Predictions of a model fitted to DFT for known or invented materials (not first-principles results)

Calculations on CsRb3Au2Bi2 in Pm with ML-DFT (r2SCAN) yield a r2SCAN band gap before spin-orbit correction of 1.18 eV. With ML-r²SCAN+D4, we obtain for CuCl3F2 in No. 1 a Young's modulus (Y) of 18.7 GPa. Calculations on InPSe2S2 in No. 5 with ML-r²SCAN+rVV10 yield an elastic anisotropy index Aᵁ of 2.29. With ML-r²SCAN+rVV10, we obtain for Y2MnTe4 in No. 227 a phonon free energy Fph(298 K) of -55 meV per atom. With ML-DFT (r2SCAN), we obtain for KBeIO6 in No. 149 (at a temperature of 300 K) a Cv-weighted anharmonic phonon linewidth as % of frequency of 1.85. Calculations on MnHC5O4 in No. 12 with ML-DFT (r2SCAN) yield a spacing of the two lowest conduction bands in the spin channel of the CBM of 0.04 eV. Calculations on KLa2CuPo4 in No. 63 with ML-r²SCAN+rVV10 yield an energy separation ΔE to the next valence band of 0.005 eV. Calculations on NaSc2Cl7 in No. 9 with ML-r²SCAN + SOC yield a SOC-induced valence-band spin splitting of 0.20 meV. With ML-r²SCAN+U, we obtain for Na2MnF4 in No. 139 a spacing of the two lowest conduction bands in the spin channel of the CBM of 2.03 eV. With ML-DFT (r2SCAN), we obtain for AcNi2As2 in No. 139 a reflectivity at 633 nm of 47.1 %. With ML-DFT (r2SCAN), we obtain for Ba3CaSb6Ir2O24 in No. 6 a ΘCW of -53 K. With ML-DFT (r2SCAN), we obtain for SrMg3Ag2 in No. 194 a magnetic moment of 0.000 μ_B/atom. With ML-hybrid DFT (HSE06), we obtain for CH3O7PrSe in No. 78 (remark: 4f levels left out) an estimated lowest direct bandgap of 6.13 eV. With ML-DFT (r2SCAN), we obtain for kesterite-type Ag2ZnGeSe4 (at a temperature of 300 K) a lattice heat conductivity of 0.51 W/(m·K). With ML-DFT (r2SCAN), we obtain for Pt3Na2Ag in No. 164 a mean ε2 over 800–2500 nm (interband only, no Drude term) of 21.4. Calculations on HgGa2Te2S2 in C2 with ML-r²SCAN+rVV10 yield a m*_DOS (electrons) of 0.167 m₀.